Properties predicted by machine learning for real and hypothetical materials (not simulated directly).

- Pb4Bi2Te7 in R-3m: ML-r2SCAN shifted to the HSE06 gap energy at which direct absorption first reaches 1 per micrometre 1.13 eV
- CaBi2SiO6 in C2: ML-r2SCAN shifted to the HSE06 gap energy at which direct absorption first reaches 1 per micrometre 4.24 eV
- RaFe2CeO5 in P4/nmm: ML-r2SCAN+U shifted to the HSE06 gap energy at which direct absorption first reaches 1 per micrometre 2.32 eV
- ZnZrF6 in R-3: ML-r2SCAN+U shifted to the HSE06 gap energy at which direct absorption first reaches 1 per micrometre 8.52 eV
- K2ZrP2 in Ibam: ML-r2SCAN+rVV10 shifted to the HSE06 gap energy at which direct absorption first reaches 1 per micrometre 1.56 eV
- O15H16P2 in P-1: ML-r2SCAN+rVV10 shifted to the HSE06 gap energy at which direct absorption first reaches 1 per micrometre 8.38 eV
- La2Sn2O7 in Fd-3m: ML-r2SCAN+U shifted to the HSE06 gap energy at which direct absorption first reaches 1 per micrometre 4.91 eV
- Er(ClO4)3 in P63/m: ML-r2SCAN shifted to the HSE06 gap energy at which direct absorption first reaches 1 per micrometre 7.76 eV
- Fr3Rb2NaTl2Br12 in R3: ML-r2SCAN+rVV10 shifted to the HSE06 gap energy at which direct absorption first reaches 1 per micrometre 2.17 eV
- TmMoO4F in C2/m: ML-r2SCAN shifted to the HSE06 gap energy at which direct absorption first reaches 1 per micrometre 5.59 eV
- CsRb2LaF6 in C2/m: ML-r2SCAN shifted to the HSE06 gap energy at which direct absorption first reaches 1 per micrometre 8.07 eV
- LuScO4 in I41/a: ML-r2SCAN shifted to the HSE06 gap energy at which direct absorption first reaches 1 per micrometre 5.70 eV
- C11H13Br2Bi3Ca in P-1: ML-r2SCAN+rVV10 shifted to the HSE06 gap energy at which direct absorption first reaches 1 per micrometre 3.11 eV
- CsIH2SO3 in Pnma: ML-r2SCAN shifted to the HSE06 gap energy at which direct absorption first reaches 1 per micrometre 4.59 eV
- FrYSe2 in R-3m: ML-r2SCAN+rVV10 shifted to the HSE06 gap energy at which direct absorption first reaches 1 per micrometre 3.26 eV
- InV3O9 in C2/c: ML-r2SCAN shifted to the HSE06 gap energy at which direct absorption first reaches 1 per micrometre 4.30 eV
- Ba2Ag2NiO2Se2 in I4/mmm: ML-r2SCAN shifted to the HSE06 gap energy at which direct absorption first reaches 1 per micrometre 1.73 eV
- LiInSiO4 in Pnma: ML-r2SCAN shifted to the HSE06 gap energy at which direct absorption first reaches 1 per micrometre 5.62 eV
- NiVNbO6 in P-31c: ML-r2SCAN+U shifted to the HSE06 gap energy at which direct absorption first reaches 1 per micrometre 2.93 eV
- Sr2InSbO6 in C2/m: ML-r2SCAN shifted to the HSE06 gap energy at which direct absorption first reaches 1 per micrometre 4.07 eV
- MgCrO3 in Pnma: ML-r2SCAN+U shifted to the HSE06 gap energy at which direct absorption first reaches 1 per micrometre 1.88 eV
- Sr2FeGe2O7 in P-421m: ML-r2SCAN+U shifted to the HSE06 gap energy at which direct absorption first reaches 1 per micrometre 3.77 eV
- Mg3CrHf3N8 in Pmm2: ML-r2SCAN shifted to the HSE06 gap energy at which direct absorption first reaches 1 per micrometre 1.69 eV
- Rb3Ce3HfSe8 in R-3m: ML-r2SCAN+rVV10 shifted to the HSE06 gap energy at which direct absorption first reaches 1 per micrometre 2.79 eV
- RbNbOI2Cl2 in C2: ML-r2SCAN+rVV10 shifted to the HSE06 gap energy at which direct absorption first reaches 1 per micrometre 2.10 eV
- PbCeSn2S6 in R3: ML-r2SCAN shifted to the HSE06 gap + spin-orbit coupling energy at which direct absorption first reaches 1 per micrometre 0.76 eV
- Rb2CaBi3Sb3O14 in Cmmm: ML-r2SCAN shifted to the HSE06 gap energy at which direct absorption first reaches 1 per micrometre 3.92 eV
- AlW2O8(O2) in P-1: ML-r2SCAN+rVV10 shifted to the HSE06 gap energy at which direct absorption first reaches 1 per micrometre 2.97 eV
- SrRb2HfF8 in P2/m: ML-r2SCAN shifted to the HSE06 gap energy at which direct absorption first reaches 1 per micrometre 8.94 eV
- K3CeU2O9 in P3m1: ML-r2SCAN+U shifted to the HSE06 gap energy at which direct absorption first reaches 1 per micrometre 4.27 eV
- Hf7H12AgBrN2O7S in P-1: ML-r2SCAN+rVV10 shifted to the HSE06 gap energy at which direct absorption first reaches 1 per micrometre 3.81 eV
- FrRbVCoF12 in P-1: ML-r2SCAN+U shifted to the HSE06 gap energy at which direct absorption first reaches 1 per micrometre 3.13 eV